Machine-learning estimates, not calculations

Formula	System	Theory	Remark	0/-1 charge-state transition energy above the VBM [eV]
m-HfO2	Ta-on-Hf substitution and P substituting for O on neighbouring sites	ML-predicted HSE06	shallow levels aren't counted	4.82